In place of calculations or measurements, all entries below give a machine-learned model's estimate of what the named method would yield. Some random noise has been added.

[ML-hybrid DFT (HSE06)] The binding energy (positive if they attract) (between neutral defects) for the vacancy–silver complex (VN–AgGa) in GaN is 4.4 eV.
Applied to B in an interstitial position next to Mo at the In position in cubic indium oxide, ML-hybrid DFT (HSE06) gives the binding energy Eb (energy cost of separating the pair) for neutral defects as -1.7 eV.
Q: What is the ML-hybrid DFT (HSE06) binding energy (positive if they attract) (between neutral defects) for O_{i}-Pt_{i} in 2H-WSe2? A: 1.14 eV.
The predicted binding energy (positive if they attract) (between neutral defects) for the aluminum–carbon complex (Al$_{i}$–C$_{i}$) in zinc-blende ZnSe, using ML-hybrid DFT (HSE06), is 3.9 eV.
The complex binding energy (positive means attraction) for neutral defects that ML-hybrid DFT (HSE06) assigns to the V_Se-Pt_W complex in 2H-WSe2 (No. 194) is about 1.2 eV.
In the ML-hybrid DFT (HSE06) description of Mg<sub>Sc</sub>–C<sub>Sc</sub> in cubic scandium oxide, the binding energy (positive if they attract) (between neutral defects) is 4.7 eV.
System: Ag on In's site next to interstitial Cr in bixbyite In2O3 (Ia-3); functional: ML-hybrid DFT (HSE06); binding energy of the complex (neutral defects, positive means attraction): 4.8 eV.
Note on the Y_In-C_In associate in bixbyite diindium trioxide (Ia-3): complex binding energy (> 0 is attractive) for neutral pair from neutral constituents with ML-hybrid DFT (HSE06) is 0.5 eV.
Evaluating the pair binding energy (positive if bound) for neutral defects for Bi on O's site next to Si on La's site in hexagonal La2O3 (P-3m1) with ML-hybrid DFT (HSE06) gives 4.3 eV.
Question: For the vacancy-Sc pair (V_O–Sc_i) in Ga1 In1 O4 Zn1 (P2/m, #10, atomically ordered alloy), what is the E_b (> 0 is attractive) for neutral pair from neutral constituents in ML-hybrid DFT (HSE06)? Answer: about -0.05 eV.
Going by ML-hybrid DFT (HSE06), the E_b (neutral pair from neutral constituents, positive = bound) for As on O's site next to interstitial C in anatase TiO2 (I41/amd) should be 1.2 eV.
The table lists the ML-hybrid DFT (HSE06) pair binding energy for neutral defects (energy cost of separating the pair) for a tellurium atom occupying a nitrogen lattice site paired with a manganese interstitial defect (Te_N–Mn_i) in β-silicon nitride (P63/m) as -0.3 eV.
With ML-hybrid DFT (HSE06), the binding energy (positive if they attract) (between neutral defects) for the Cl-Zn pair (ClO–ZnCe) in ceria (cerium(IV) oxide) (Fm-3m, #225) is 4.3 eV.
The pair binding energy (neutral charge states, negative if unbound) for the 1NN complex of a single zirconium adatom with an added ruthenium atom on top of the layer in 1L WS2, according to ML-hybrid DFT (HSE06), is 2.9 eV.
In this work, the binding energy (neutral defects, > 0 is attractive) for a Ni interstitial defect next to a H interstitial defect in 3C-SiC (F-43m, No. 216) at the ML-hybrid DFT (HSE06) level is 2.0 eV.
For a system consisting of the N_Sb–Si_Ga complex in GaSb, the ML-hybrid DFT (HSE06) binding energy (positive if they attract) (between neutral defects) is 0.4 eV.
System: Ru on Ge's site next to interstitial Zr in rutile GeO2 (P42/mnm); functional: ML-hybrid DFT (HSE06); binding energy (positive if they attract) (between neutral defects): 5.1 eV.
